# Learned estimates of DFT results for possibly hypothetical materials (not first-principles results)

[ML-r2SCAN+rVV10] monolayer MoSSe (S side down) on VN(100): unrelaxed work of separation W_sep = 0.72 J/m^2
[ML-r2SCAN+rVV10] 1L-ZrS2 in contact with TiC(100): unrelaxed work of separation W_sep = 0.63 J/m^2
[ML-r2SCAN+rVV10] 1L-PtS2 in contact with IrTe2: unrelaxed work of separation W_sep = 0.33 J/m^2
[ML-r2SCAN+rVV10] 1L-phosphorene in contact with Pt(110): unrelaxed work of separation W_sep = 3.75 J/m^2
[ML-r2SCAN+rVV10] monolayer WSSe (S side down) on Al(110): unrelaxed work of separation W_sep = 0.59 J/m^2
[ML-r2SCAN+rVV10] 1L-SnSe2 in contact with Cu(100): unrelaxed work of separation W_sep = 3.07 J/m^2
[ML-r2SCAN+rVV10] monolayer MoTe2 on NiTe2: unrelaxed work of separation W_sep = 0.31 J/m^2
[ML-r2SCAN+rVV10] 1L-WSe2 in contact with Cr(110): unrelaxed work of separation W_sep = 1.42 J/m^2
[ML-r2SCAN+rVV10] monolayer WSSe (S side down) on Pd(111): unrelaxed work of separation W_sep = 1.32 J/m^2
[ML-r2SCAN+rVV10] 1L-GeS in contact with Au(110): unrelaxed work of separation W_sep = 1.08 J/m^2
[ML-r2SCAN+rVV10] 1L-HfSe2 in contact with Pt(100): unrelaxed work of separation W_sep = 1.46 J/m^2
[ML-r2SCAN+rVV10] 1L-WSe2 in contact with TiS2: unrelaxed work of separation W_sep = 0.31 J/m^2
[ML-r2SCAN+rVV10] 1L-WSSe (S side down) in contact with Pd(100): unrelaxed work of separation W_sep = 1.50 J/m^2
[ML-r2SCAN+rVV10] 1L-MoS2 in contact with Cu3Au(111): unrelaxed work of separation W_sep = 0.84 J/m^2
[ML-r2SCAN+rVV10] monolayer ZrSe3 on As(01-12): unrelaxed work of separation W_sep = 0.42 J/m^2
[ML-r2SCAN+rVV10] monolayer MoSSe (Se side down) on Ir(100): unrelaxed work of separation W_sep = 1.59 J/m^2
[ML-r2SCAN+rVV10] 1L-Bi2Se3 in contact with NiAl(110): unrelaxed work of separation W_sep = 1.56 J/m^2
[ML-r2SCAN+rVV10] 1L-ZrS2 in contact with Ag(110): unrelaxed work of separation W_sep = 0.92 J/m^2
[ML-r2SCAN+rVV10] 1L-Bi2Se3 in contact with Sc(0001): unrelaxed work of separation W_sep = 5.70 J/m^2
[ML-r2SCAN+rVV10] 1L-PbI2 in contact with Nb(110): unrelaxed work of separation W_sep = 2.29 J/m^2
[ML-r2SCAN+rVV10] 1L-PtS2 in contact with Bi(0001): unrelaxed work of separation W_sep = 0.33 J/m^2
[ML-r2SCAN+rVV10] 1L-ZrNCl in contact with TaC(100): unrelaxed work of separation W_sep = 0.70 J/m^2
[ML-r2SCAN+rVV10] 1L-h-BN in contact with MoSi2(110): unrelaxed work of separation W_sep = 0.36 J/m^2
[ML-r2SCAN+rVV10] 1L-Bi2Se3 in contact with TiSe2: unrelaxed work of separation W_sep = 0.25 J/m^2
[ML-r2SCAN+rVV10] 1L-BiOBr in contact with Ti2CCl2: unrelaxed work of separation W_sep = 0.22 J/m^2
[ML-r2SCAN+rVV10] 1L-PtSe2 in contact with Sc(0001): unrelaxed work of separation W_sep = 3.81 J/m^2
[ML-r2SCAN+rVV10] 1L-ZrSe2 in contact with IrTe2: unrelaxed work of separation W_sep = 0.30 J/m^2
[ML-r2SCAN+rVV10] monolayer InSe on Cu(100): unrelaxed work of separation W_sep = 0.85 J/m^2
[ML-r2SCAN+rVV10] 1L-SnS in contact with RuAl(110): unrelaxed work of separation W_sep = 2.47 J/m^2
[ML-r2SCAN+rVV10] 1L-WSi2N4 in contact with Re(10-10): unrelaxed work of separation W_sep = 0.52 J/m^2
[ML-r2SCAN+rVV10] monolayer Sb2Te3 on As(0001): unrelaxed work of separation W_sep = 0.29 J/m^2
[ML-r2SCAN+rVV10] 1L-WSSe (S side down) in contact with Ni(111): unrelaxed work of separation W_sep = 1.26 J/m^2